Surrogate-model predictions

Q: What does ML-predicted HSE06 give for Re on In's site next to interstitial O in bixbyite In2O3 (Ia-3) (remark: shallow levels aren't counted)?
A: The (4+/2+) charge transition level below the CBM is 1.6 eV.

Task: estimate the ML-estimated HSE06 result for the F_C-H_i complex in diamond (carbon) (remark: shallow levels aren't counted).
Answer: (−/2−) charge transition level below the CBM 0.47 eV